Learned estimates of DFT results for known or invented materials.

Calculations on Zr(HSO4)2·H2O [P21/c] with ML-r2SCAN+rVV10 yield an electron effective mass of 6.0 m_e.
Calculations on NaY3F10 (sodium yttrium fluoride) [Fm-3m] with ML-r²SCAN yield an electron effective mass of 1.15 m_e.
Calculations on CeFO3Se [P21/m] with ML-r²SCAN yield an electron effective mass of 18.6 m_e.
Calculations on CsGa3S5 [C2/m] with ML-r²SCAN yield an electron effective mass of 0.52 m_e.
With ML-r²SCAN, we obtain for C4H10N8O6 [P-1] an electron effective mass of 8.8 m_e.
With ML-r²SCAN, we obtain for AgBiW4O14 [I4] an electron effective mass of 2.9 m_e.
Calculations on O6Sc2SiSr [Pnma] with ML-r²SCAN yield an electron effective mass of 3.3 m_e.
With ML-r2SCAN+U, we obtain for O14Ru3SnSrTi2 [P21/c] an electron effective mass of 3.4 m_e.